# Estimates from a network trained on simulations

According to ML-HSE06, vanadium incorporated on the Ga sublattice in GaMg₂N₄Sb (space group Pmn2₁) (remark: further charges may be stable) has an E(+/0) - E_VBM of 2.05 eV. According to ML-r2SCAN, Tl in Cu at 750 K has a grain boundary segregation free energy of -0.73 eV. At the ML-r2SCAN level, Ag5ScCl8 (space group C2) shows a formation energy per atom of -1.14 eV/atom. At the ML-r²SCAN+rVV10 level, CuZn(110) on Li3PO4(010) (lithiophosphate structure) (remark: this method failed a lab check) shows an ideal work of separation of 0.48 J m⁻².